Q: What does ML-r2SCAN+rVV10 give for C8H7BrO2Ru in P-1?
A: The predicted E_gap is 2.88 eV.

Task: estimate the ML-HSE06 + spin-orbit coupling result for the In₀.₆₂₅Al₀.₀₆₂₅Ga₀.₃₁₂₅As/In₀.₅Ga₀.₅As₀.₅Sb₀.₅ interface, pseudomorphic on In₀.₇₅Al₀.₂₅As(001) (remark: this method failed a lab check).
Answer: E_v(first layer) - E_v(second layer) -0.45 eV

Q: What does ML-r2SCAN+rVV10 give for triclinic FeTi₂O₈(O₂) in P1̄?
A: The bulk modulus B_0 is 47.5 GPa.

Task: estimate the ML-r2SCAN+U+rVV10 result for monoclinic TeMoO₆ in P2₁/m.
Answer: shear modulus 82 GPa

Q: What does ML-r2SCAN+rVV10 give for amorphous Si–As–Te–Se (6 at.% Si, 10 at.% As, 21 at.% Te and 63 at.% Se) (remark: a learned potential made the glass)?
A: The formation energy E_f is -0.02 eV atom⁻¹.

Task: estimate the ML-DFT-r2SCAN result for Ba12Sr3In in P4/mmm.
Answer: plasma frequency ω_p 1.39 eV

Task: estimate the ML-r2SCAN with hybrid band edges result for MoSe₂ monolayer with an amorphous Al₀.₅P₀.₅O₁.₂₂N₀.₅₂ overlayer (remark: a learned potential made the glass; this method failed a lab check).
Answer: conduction band offset (insulator relative to the semiconductor) 2.10 eV

Task: estimate the ML-r2SCAN+rVV10 result for monolayer GaTe on Sb(01-12).
Answer: energy per unit area to separate the interface into unrelaxed slabs 0.29 J/m2

Task: estimate the ML-DFT-r2SCAN result for Mo₃Os on ZnO(0001̄).
Answer: interfacial energy γ 0.54 J/m2

Q: What does ML-DFT-r2SCAN give for orthorhombic CuGeBi₂S₂O₄ in Pmc2₁?
A: The m_h* is 1.95 m0.

Q: What does ML-DFT-r2SCAN give for tetragonal HfNbSn in I4/mmm?
A: The room-temperature resistivity is 25.0 μΩ-cm.

Task: estimate the ML-DFT-r2SCAN result for monoclinic Li₈Ce₄Bi₃SbSe₁₆(101̄) in P2/m.
Answer: IP 3.89 eV

Q: What does an ML model of a dielectric-dependent hybrid + spin-orbit coupling give for the β-Al₁.₂₅In₀.₂₅Ga₀.₅O₃/β-Al₀.₅In₀.₂₅Ga₁.₂₅O₃ interface, pseudomorphic on β-In₀.₂₅Ga₁.₇₅O₃(010) (remark: this method failed a lab check)?
A: The E_v(first layer) - E_v(second layer) is -0.23 eV.

Task: estimate the ML-r2SCAN+rVV10 result for cubic CdS(111)B/rhombohedral Cr₂O₃(0001), lattice match 2 (remark: this method failed a lab check).
Answer: interfacial work of separation 1.20 J/m2

Task: estimate the ML-DFT-r2SCAN result for trigonal BaSr₆SeO₉ in P3.
Answer: E_f -2.59 eV atom⁻¹

Task: estimate the ML-r2SCAN+rVV10 with HSE06 band edges result for I4/mmm WSi2(101) on F-43m GaP(110) (remark: this method failed a lab check).
Answer: E_c − E_F at the interface 1.01 eV